Properties predicted by machine learning for materials that may not exist:

ML-r²SCAN+rVV10 gives the 1L-antimonene/MoSi2(110) interface a unrelaxed work of separation of 1.38 J/m².
ML-r2SCAN meta-GGA gives the (100) facet of CdSn2O3 (Pnma, #62) (from the bulk band edges) an ionization potential of 4.94 eV.
ML-r²SCAN+rVV10 with HSE06 band edges predicts that selenium replacing chlorine in RbSnCl3 (Pnma, #62) (remark: further charges may be stable) has a transition level above valence band (+1/0) of 0.76 eV.
ML-r²SCAN with hybrid band edges predicts that a Si channel with an a-Si0.6Al0.4N1.2 dielectric (remark: a learned potential made the glass; this method failed a lab check) has an electron barrier of 1.34 eV.
ML-HSE06 hybrid DFT predicts that LiRaGaF6 (Cc, #9) has an estimated band gap of 8.48 eV.
ML-r²SCAN+rVV10 predicts that the 1L-PdSe2/NiSi2(111) interface has a unrelaxed work of separation of 1.84 J/m².
an ML model of the study of a defect (r²SCAN, against HSE06's band edges, with one trapped carrier's self-interaction removed) gives interstitial Al in ErVO4 (I41/a) (remark: further charges may be stable) a defect's formation energy in mid-gap, under the growth that favours it of 0.25 eV.
ML-r2SCAN meta-GGA gives Y6N5 (C2/m, #12) a resistivity at 300 K of 26.1 μΩ cm.
ML-HSE06 hybrid DFT gives NbXeF7 (P-1) an estimated band gap of 5.02 eV.
ML-HSE06 hybrid DFT predicts that the (010) facet of CsSbBrF3 (P-1, #2) (from the bulk band edges) has an ionization potential of 6.66 eV.
ML-r²SCAN+rVV10 predicts that the (10-17) facet of Mg2MnI6 (R3m, #160) has a surface energy of 0.24 J/m2.
ML-r²SCAN+rVV10 gives the 1L-phosphorene/Os(0001) interface a unrelaxed work of separation of 3.72 J/m².
an ML model of the study of adsorption in HSE06 (starting from r²SCAN's structures) predicts that the (111) surface of Ni2IrSn (P4/mmm) has an adsorption energy of H by HSE06 of -0.92 eV.
ML-r²SCAN+rVV10 with HSE06 band edges gives a film of SnSe(010) [Cmcm] on trigonal CaZn2As2(0001), coincidence cell 2 a valence offset (film less substrate) of -0.32 eV.
ML-r2SCAN meta-GGA predicts that amorphous 62.9ZrO2-14.3Al2O3-22.9HfO2 (mol%) (remark: a learned potential made the glass) has a static dielectric constant of 19.4.
ML-r²SCAN+rVV10 predicts that the (110) facet of In15H16N5 (P21/c, #14) has a surface energy of 0.45 J/m2.